# Neural-network predictions for possibly hypothetical materials

- Si13H14FPO6 [P-1, no. 2]: ML-r2SCAN+rVV10 hole mass 3.8 m_e
- Ag3As2H9Br3N [I4_1/a, no. 88]: ML-r2SCAN+rVV10 hole mass 2.22 m_e
- RbKZn2P2 [P-3m1, no. 164]: ML-r2SCAN+rVV10 hole mass 0.45 m_e
- C4H20MnN2O10S2 [P-1, no. 2]: ML-r2SCAN+U hole mass 25.2 m_e
- Na3CoO4 [Pmn2_1, no. 31]: ML-r2SCAN+U hole mass 11.2 m_e
- RbCu2VTe4 [Ama2]: ML-r2SCAN+rVV10 hole mass 0.75 m_e
- BaPa2Re2O13 [P-31m, no. 162]: ML-r2SCAN hole mass 3.3 m_e
- Gd2Mo2O7 [I4_1/a, no. 88]: ML-r2SCAN+U+rVV10 hole mass 1.82 m_e
- Tl2GeS3 [Cmc2_1, no. 36]: ML-r2SCAN+rVV10 hole mass 0.83 m_e
- Cr2AgF6 [P4_2/mnm, no. 136]: ML-r2SCAN hole mass 6.2 m_e
- SrGaF5 [C2/c, no. 15]: ML-r2SCAN hole mass 10.1 m_e
- CsMnF4 [P2_1/c, no. 14]: ML-r2SCAN+U hole mass 4.4 m_e
- Nd4MnOSe6 [P63mc]: ML-r2SCAN hole mass 1.48 m_e
- Cs5Te4 [Pa-3]: ML-r2SCAN+rVV10 hole mass 5.7 m_e
- Na3AgW2Se8 [I-42m]: ML-r2SCAN+rVV10 hole mass 1.31 m_e
- Sr2MnScAsO3 [P4/nmm, no. 129]: ML-r2SCAN hole mass 0.97 m_e